Machine-learning estimates, not calculations

| compound | symmetry | system | functional | remark | result |
|---|---|---|---|---|---|
| SrTiO3 | - | H_i carrying total charge -1, tetragonal | ML-predicted r2SCAN | - | long-range migration barrier 0.86 eV |
| wurtzite ZnO | P63mc | Sc on Zn's site next to a vacancy of O | surrogate HSE06 | shallow levels aren't counted | energy of the +3/+1 transition above the valence band top 1.19 eV |
| hexagonal La2O3 | - | Al on La's site next to Si on La's site | surrogate HSE06 | - | defect-pair binding energy for Al_La(0) + Si_La(-1) → Al_La–Si_La(-1) 0.33 eV |
| 2H-MoS2 | P63/mmc | interstitial O as a nearest neighbour of Sr on the Mo sublattice | ML-estimated HSE06 | shallow levels aren't counted | 0/-1 ionization level above the VBM 0.56 eV |
| α-quartz SiO2 | P3221 | nearest-neighbour pair of a vacancy on the Si sublattice and a single Na interstitial | ML-predicted HSE06 | - | binding energy (positive if they attract) (v_Si(-1) + Na_i(+1) → v_Si–Na_i(0)) 2.47 eV |
| germanium | - | extra F atom between lattice sites and Sn on the Ge sublattice side by side | ML-predicted HSE06 | - | binding energy (positive if they attract) (between neutral defects) -0.01 eV |
| wurtzite GaN | - | one N atom in place of a host Ga atom and a vacancy left by a missing N atom on neighbouring sites | ML-estimated HSE06 | - | binding energy (Fermi level at the conduction band's bottom) 2.84 eV |
| β-Ga2O3 | C2/m | 1NN complex of the Na interstitial with the Re-on-Ga substitution | ML-estimated HSE06 | - | reaction energy gain for Re_Ga(+2) + Na_i(+1) → Re_Ga–Na_i(+3) -0.74 eV |
| wurtzite AlN | - | H_i-N_i pair | ML-predicted HSE06 | - | neutral binding energy 3.86 eV |
| zinc-blende AlAs | F-43m | substitutional beryllium on the aluminum sublattice next to a hafnium atom occupying an aluminum site | estimated HSE06 | - | equilibrium binding energy at mid-gap 0.42 eV |
| monoclinic HfO2 | P21/c | nearest-neighbor pair of a Sc atom occupying a Hf site and Mo substituting for Hf | surrogate HSE06 | - | binding energy of the neutral pair 2.97 eV |
| monoclinic ZrO2 | - | Ba_Zr substitution next to Ge replacing a Zr atom | ML-HSE06 | - | binding energy for Ba_Zr(-2) + Ge_Zr(0) → Ba_Zr–Ge_Zr(-2) 0.92 eV |
| wurtzite BeO | P63mc | Mg substituting for Be next to substitutional S on the O site | estimated HSE06 | - | pair binding energy for a Fermi level at the conduction band's bottom 0.37 eV |
| sapphire (Al2O3) | - | first-neighbour pair formed by interstitial Li and H at an interstitial site | ML-HSE06 | - | binding energy (attraction positive) for H_i(-1) + Li_i(+1) → H_i–Li_i(0) 1.07 eV |
| 4H-SiC | P63mc | first-neighbour pair formed by the Al_C substitutional defect and the Ge_Si substitutional defect | ML-HSE06 | - | binding energy when E_F lies at the valence band's top 0.23 eV |
| silicon | - | nearest-neighbor pair of interstitial manganese and arsenic in place of one silicon atom | ML-predicted HSE06 | - | binding energy with pair and constituents neutral 0.36 eV |